CaSrAs2O7(001) surface [P-1] was studied in ML-r²SCAN, where its E_vac − E_VBM equals 7.0 eV. SrZrV2O8(001) surface [P-1] was studied in ML-r²SCAN, where its E_vac − E_VBM equals 7.1 eV. Within ML-r²SCAN+U+rVV10, Ti2Ga2O7(111) surface [C2/m] is found to have an E_vac − E_VBM of 7.5 eV. The (001) surface of CeCdV2O8 [I-4m2] was studied in ML-r²SCAN, where its E_vac − E_VBM equals 7.8 eV.